Surrogate-model predictions for materials that may not exist (not calculations).

When Sr2Y2CoW2O12 [No. 166] is calculated with ML-GW (G0W0@r2SCAN), the predicted least direct gap is 2.36 eV.
We ran ML-r2SCAN meta-GGA on Ca2LaPd2 [No. 127] and found that its width of hyperbolic range is 0.000 eV.